Learned estimates of DFT results.

We ran ML-DFT-r2SCAN on SrDySi4N7 (P63mc) and found that its mean lattice thermal conductivity with one isotope of each element at 300 K by the Boltzmann equation in r2SCAN is 8 W/(m K).
When Pu₃Zr₃V₂Sn₃O₂₂ (P4₂nm, No. 102) (at 300 K) is calculated with ML-r2SCAN+U, the isotopically pure lattice thermal conductivity is 5 W/(m K).
We ran ML-r2SCAN+U on CaFeZrNbO₇ (C2/c, No. 15) (at 300 K) and found that its isotopically pure lattice thermal conductivity is 2.8 W/(m K).
We ran ML-r2SCAN+U on copper metastannate (CuSnO₃) (R3, No. 146) (at 300 K) and found that its isotopically pure lattice thermal conductivity is 9 W/(m K).
When NaCa3Si2N5 (C2/c) (at 300 K) is calculated with ML-DFT-r2SCAN, the isotopically pure lattice thermal conductivity is 2.6 W/(m K).
We ran ML-DFT-r2SCAN on ScTa3(PO4)6 (P21) (at 300 K) and found that its isotopically pure lattice thermal conductivity is 1.1 W/(m K).
We ran ML-DFT-r2SCAN on palladium(IV) oxide (PdO₂) (P6₃mc, No. 186) and found that its mean lattice thermal conductivity with one isotope of each element at 300 K by the Boltzmann equation in r2SCAN is 147 W/(m K).
We ran ML-DFT-r2SCAN on AuScAs₂O₇ (C2, No. 5) (at 300 K) and found that its isotopically pure lattice thermal conductivity is 2.0 W/(m K).
We ran ML-r2SCAN+U on CsFeF₃ (C2/c, No. 15) (at 300 K) and found that its isotopically pure lattice thermal conductivity is 1.8 W/(m K).
We ran ML-r2SCAN+U on PaGeO₄ (P-31m, No. 162) (at 300 K) and found that its isotopically pure lattice thermal conductivity is 10 W/(m K).
When SrCo₂(TeO₃)₂Cl₂ (P2₁, No. 4) (at 300 K) is calculated with ML-DFT-r2SCAN, the isotopically pure lattice thermal conductivity is 1.2 W/(m K).
We ran ML-DFT-r2SCAN on LaZnAsO (P4/nmm) and found that its mean lattice thermal conductivity with one isotope of each element at 300 K by the Boltzmann equation in r2SCAN is 6 W/(m K).